Estimates, from a fitted model

For each compound: ML-estimated lattice part of the thermal conductivity [W/(m K)]; ML-estimated T_m [K]; ML-estimated highest phonon frequency [cm⁻¹]; ML-estimated bulk modulus [GPa]
FeRhC₆ (iron rhodium carbide) is 32.6 1503 1431 167
PdCoBi is 2.10 995 205 112
Cu₀.₀₁Bi₂TeSe₁.₉₅S₀.₀₅ is 0.71 918 176 40.8
Ca₁₀LiIn₆AsP₁₂ is 1.60 1470 371 54
Sb₂TeI is 0.76 756 169 31.8
Mg-Mn-Al compound Mg₂MnAl₃ is 3.43 1137 372 79
Zr-Mn-Bi compound Zr₄MnBi₂ is 3.62 1729 257 96
CuIn₀.₄₁Al₀.₅₉Te₂ (copper indium aluminum telluride) is 4.18 1143 314 48.3
AgCoP (silver cobalt phosphide) is 2.86 1217 388 134